Surrogate-model predictions

estimated HSE06 run on β-Ga2O3 (space group C2/m), V_O-Li_i pair finished: binding energy (positive if they attract) (between neutral defects) = 0.17 eV
ML-predicted HSE06 run on diamond cubic Si (space group Fd-3m), complex of substitutional Sb on the Si sublattice and Se on the Si site finished: binding energy of the pair in charge state +1 = 0.65 eV
surrogate HSE06 run on MgO (space group Fm-3m), nearest-neighbor pair of zinc at a magnesium site and an arsenic atom occupying a magnesium site finished: binding energy with the Fermi level at mid-gap = 0.29 eV
ML-predicted r2SCAN run on SiC (space group F-43m), I hopping via vacancies, 3C, on C's site, paired with a vacancy of C, charge 0 finished: diffusion barrier = 4.73 eV
ML-predicted HSE06 run on monoclinic HfO2 (space group P21/c), Be_Hf-La_Hf pair (remark: shallow levels aren't counted) finished: E(+2/+1) − E_VBM = 0.16 eV
estimated HSE06 run on cubic BN, complex of interstitial F and a single F atom replacing N at nearest-neighbour separation (remark: shallow levels aren't counted) finished: transition level above valence band (0/-1) = 5.06 eV
estimated HSE06 run on α-Al2O3, nearest-neighbour configuration of P occupying one Al site and substitutional Ge on the Al site finished: binding energy evaluated at the conduction band's bottom = -0.41 eV
estimated HSE06 run on bixbyite In2O3, nearest-neighbor pair of a S_O substitution and Mg in place of one In atom finished: neutral-state association energy = 1.2 eV
ML-predicted HSE06 run on α-quartz SiO2, Ge replacing a Si atom paired with substitutional Nb on the Si sublattice finished: binding energy (positive if they attract) (between neutral defects) = 0.11 eV
surrogate HSE06 run on monoclinic ZrO2 (space group P21/c), interstitial Ni next to interstitial O (remark: shallow levels aren't counted) finished: thermodynamic charge transition level (-1/-2) from the valence band = 3.6 eV
ML-predicted HSE06 run on wurtzite ZnO, Ag_Zn-Nb_Zn pair finished: binding energy (positive if they attract) (Ag_Zn(-1) + Nb_Zn(+2) → Ag_Zn–Nb_Zn(+1)) = 1.12 eV
ML-estimated HSE06 run on w-AlN, Ca occupying one Al site and substitutional As on the N site on neighbouring sites finished: charge-conserving binding energy for As_N(+3) + Ca_Al(+1) + h⁺ → As_N–Ca_Al(+5) = 2.59 eV
surrogate HSE06 run on zinc-blende ZnS, interstitial carbon beside a beryllium atom occupying a zinc site (remark: shallow levels aren't counted) finished: 0/-1 level relative to the VBM = 2.57 eV
ML-HSE06 run on 2H-WS2 (space group P63/mmc), Nb_W-Zn_W pair (remark: shallow levels aren't counted) finished: E_C − ε(-1/-2) = 0.68 eV
surrogate r2SCAN run on Cu2O, interstitially diffusing Sn [+4], cuprite finished: migration energy = 1.09 eV
estimated HSE06 run on zinc-blende GaP (space group F-43m), nearest-neighbour pair of Mg occupying one Ga site and K on the Ga sublattice finished: defect-pair binding energy for K_Ga(-2) + Mg_Ga(-1) → K_Ga–Mg_Ga(-3) = -0.64 eV
estimated HSE06 run on ceria (CeO2) (space group Fm-3m), N_i defect and a single C atom replacing O side by side finished: fixed-charge binding energy (q = +5) = 1.97 eV
estimated HSE06 run on β-Si3N4, nearest-neighbor pair of Si on the N site and Fe on the Si site (remark: shallow levels aren't counted) finished: charge transition level (-2/-3) below the conduction band minimum = 1.01 eV
surrogate r2SCAN run on Si2N2O (space group Cmc21), interstitial Y diffusion, orthorhombic, charge +1 finished: migration barrier = 0.94 eV
ML-predicted HSE06 run on hexagonal La2O3 (space group P-3m1), C on O's site next to interstitial Be (remark: shallow levels aren't counted) finished: transition level below conduction band (+1/0) = 2.44 eV
ML-predicted HSE06 run on zinc-blende GaSb (space group F-43m), substitutional F on the Sb sublattice next to F on the Sb site (remark: shallow levels aren't counted) finished: +2/0 level, VBM-referenced = 0.23 eV
ML-predicted r2SCAN run on Ge (space group Fd-3m), +1 state of the Cu_Ge–V_Ge complex, diamond-cubic finished: diffusion barrier = 0.91 eV
ML-HSE06 run on Hf0.5Zr0.5O2 in hafnia's polar orthorhombic form, with Hf and Zr in alternate (001) planes, Y on Hf's site next to Zn on Zr's site (remark: shallow levels aren't counted) finished: thermodynamic 0/-1 level above the valence band = 0.94 eV
ML-HSE06 run on zinc-blende ZnSe, W_Zn-C_i complex finished: binding energy (positive if they attract) (Fermi level at mid-gap) = 1.21 eV